Approximate values: calculated results with some random noise added.

Approximate HSE06 | Si diffusing interstitially in zinc-blende ZnS (F4̄3m, cubic, charge state 0) (remark: At the highest saddle the closed shell isn't the lowest electronic state) | migration barrier (in all three dimensions) | about 0.73 eV
For reference, the approximate r²SCAN migration barrier (along [0 0 1]) for O-vacancy-assisted migration of O-site N in polar orthorhombic HfO₂ (Pca2₁, orthorhombic, charge state -1) (remark: The program warned of excitonic_instability at the lowest form or on the highest hop, so an electronic state may not be the lowest; At the highest saddle the closed shell isn't the lowest electronic state; If the spin changes on the way, to 2 unpaired electrons, the barrier in HSE06 could be as low as 3.03 eV) is 2.9 eV.
The value we adopt for the approximate HSE06 migration barrier (within the (0 0 1) plane) of Pd diffusing interstitially in rhombohedral YOF (R3̄m, rhombohedral, charge state +2) (remark: In r2SCAN the search met a form with two or more host atoms on other elements' sites, 2.6 eV under the path's top; The r2SCAN search in 96 sites also met a path whose top is at only about 2.2 eV) is 3.33 eV.
We consider Co diffusing interstitially in rutile GeO₂ (P4₂/mnm, tetragonal, charge state +3) (remark: At the highest saddle the closed shell isn't the lowest electronic state; If the spin changes on the way, to 4 unpaired electrons, the barrier in r2SCAN in the smaller cell could be as low as 1.75 eV; If the spin changes on the way, to 2 unpaired electrons, the barrier in r2SCAN could be as low as 1.59 eV; If the spin changes on the way, to 2 unpaired electrons, the barrier in HSE06 could be as low as 1.46 eV), for which the approximate HSE06 migration barrier (along [1 -1 0]) is 2.2 eV.
Turning to Mg diffusing interstitially in rutile GeO₂ (P4₂/mnm, tetragonal, charge state +2), the approximate r²SCAN migration barrier (along [0 0 1]) amounts to about 0.3 eV.
Result for O-vacancy-assisted migration of O-site F in tetragonal ZrO₂ (P4₂/nmc, tetragonal, charge state +1) (remark: At the highest saddle the closed shell isn't the lowest electronic state), approximate r²SCAN level, migration barrier (within the (0 0 1) plane): about 1.87 eV.
